Surrogate-model predictions

HfO$_2$ [Pca2$_1$], I$_\text{O}$–Si$_\text{Hf}$ center
functional: ML-DFT-HSE06
remark: shallow levels aren't counted
transition level ε(+3/+5) measured from the VBM: 0.56 eV

2H-MoS$_2$ [P6$_3$/mmc], Sc$_\text{Mo}$–Cu$_\text{i}$ center
functional: ML-predicted DFT-HSE06
remark: shallow levels aren't counted
transition level ε(-1/0) measured from the VBM: 0.2 eV

diamond-cubic Ge [Fd-3m], In on Ge's site next to Zn on Ge's site
functional: ML-estimated DFT-HSE06
remark: shallow levels aren't counted
transition level ε(-2/-1) measured from the VBM: 0.33 eV

wurtzite BeO [P6$_3$mc], Si$_\text{Be}$–V$_\text{Be}$ center
functional: ML-estimated DFT-HSE06
remark: shallow levels aren't counted
transition level ε(0/+1) measured from the VBM: 1.27 eV

monoclinic ZrO$_2$, La$_\text{Zr}$–Li$_\text{i}$ center
functional: estimated DFT-HSE06
remark: shallow levels aren't counted
transition level ε(-2/-1) measured from the VBM: 5.21 eV

3C-SiC, Li$_\text{Si}$–V$_\text{C}$ center
functional: surrogate DFT-HSE06
remark: shallow levels aren't counted
transition level ε(0/+1) measured from the VBM: 0.36 eV

wurtzite AlN [P6$_3$mc], Ca$_\text{Al}$–P$_\text{N}$ center
functional: ML-predicted DFT-HSE06
remark: shallow levels aren't counted
transition level ε(0/+1) measured from the VBM: 1.52 eV

α-quartz SiO2 [P3221], Sn on Si's site next to Sn on Si's site
functional: surrogate DFT-HSE06
remark: shallow levels aren't counted
transition level ε(-2/-1) measured from the VBM: 6.69 eV

Si$_2$N$_2$O [Cmc2$_1$], Li$_\text{Si}$–N$_\text{i}$ center
functional: ML-DFT-HSE06
remark: shallow levels aren't counted
transition level ε(-2/-1) measured from the VBM: 3.11 eV

beta-Ga$_2$O$_3$, Ag$_\text{Ga}$–Ga$_\text{O}$ center
functional: ML-DFT-HSE06
remark: shallow levels aren't counted
transition level ε(+1/+3) measured from the VBM: 2.13 eV

CaF2 [Fm-3m], P on Ca's site next to Sn on Ca's site
functional: ML-estimated DFT-HSE06
remark: shallow levels aren't counted
transition level ε(+1/+3) measured from the VBM: 4.72 eV

zircon (ZrSiO$_4$), Na$_\text{Si}$–Re$_\text{Si}$ center
functional: surrogate DFT-HSE06
remark: shallow levels aren't counted
transition level ε(-3/-2) measured from the VBM: 5.16 eV

hexagonal GaN, Ba$_\text{Ga}$–Mn$_\text{Ga}$ center
functional: surrogate DFT-HSE06
remark: shallow levels aren't counted
transition level ε(+1/+2) measured from the VBM: 0.18 eV

A-type La$_2$O$_3$, W$_\text{La}$–V$_\text{La}$ center
functional: estimated DFT-HSE06
remark: shallow levels aren't counted
transition level ε(-6/-5) measured from the VBM: 5.19 eV

alpha-Al2O3 [R-3c], Fe on Al's site next to Ga on Al's site
functional: ML-predicted DFT-HSE06
remark: shallow levels aren't counted
transition level ε(-4/-3) measured from the VBM: 8.09 eV

diamond cubic Si, C$_\text{i}$–Fe$_\text{i}$ center
functional: ML-predicted DFT-HSE06
remark: shallow levels aren't counted
transition level ε(0/+1) measured from the VBM: 0.33 eV